Machine-learning estimates, not calculations

TiC(100)/Ta₂AlC(0001) interface | ML-r2SCAN+rVV10 | work of separation: 4.42 J/m²
RuO₂(100)/Ni₃C(01-12) interface | ML-r2SCAN+rVV10 | work of separation: 2.55 J/m²
LaRh(010)/Ca₃PN(110) interface | ML-r2SCAN+rVV10 (remark: this method failed a lab check: work of separation) | work of separation: 0.95 J/m²
Pbam Bi2Al4O9(100) on Pnma GdScO3(001) | ML-r2SCAN+rVV10 | work of separation: 0.84 J/m²
P6/mmm YSi2(11-20) on I4/mmm TiH2(101) | ML-r2SCAN+rVV10 | work of separation: 1.5 J/m²
Zr₃Si(110)/LaRh₂(100) interface | ML-r2SCAN+rVV10 | work of separation: 3.85 J/m²
LaPb₃(111)/Sm(0001) interface | ML-r2SCAN+rVV10 | work of separation: 1.87 J/m²
TmMg(110)/CuMnAs(100) interface | ML-r2SCAN+rVV10 | work of separation: 2.46 J/m²
LaCd(100)/YRh₂(100) interface | ML-r2SCAN+rVV10 | work of separation: 3.46 J/m²
NdPt₂(110)/AuZn(110) interface | ML-r2SCAN+rVV10 | work of separation: 2.8 J/m²
VB₂(10-12)/Ti₃AlN(100) interface | ML-r2SCAN+rVV10 | work of separation: 4.49 J/m²
Cu₂SnTe₃(121)/Rb₂PtS₂(001) interface | ML-r2SCAN+rVV10 (remark: this method failed a lab check: work of separation) | work of separation: 0.53 J/m²
NbB(001)/ZrB₂(0001) interface | ML-r2SCAN+rVV10 | work of separation: 5.2 J/m²
P63/mmc Co(0001) on Fd-3m YIr2(111) | ML-r2SCAN+rVV10 | work of separation: 3.31 J/m²
YB₁₂(110)/TaSi₂(10-10) interface | ML-r2SCAN+rVV10 | work of separation: 3.58 J/m²
ZnF₂(110)/Ba₂ZnAs₂(010) interface | ML-r2SCAN+rVV10 | work of separation: 0.86 J/m²